A fitted model's guesses for possibly hypothetical materials (not calculations)

[ML-r2SCAN+rVV10] trigonal GeO2(10-11) grown on cubic HfO2(111): interface dipole = 1.36 eV
[ML-r2SCAN] Ca3SrMg4F16 [Cm]: zero point energy = 52.6 meV/atom